ML-r²SCAN gives SrBi2SiO6 (space group Cmc21) a shear modulus μ of 35.1 GPa.

ML-r2SCAN+rVV10 gives HfZrSb (space group P4/nmm) a shear modulus μ of 38.4 GPa.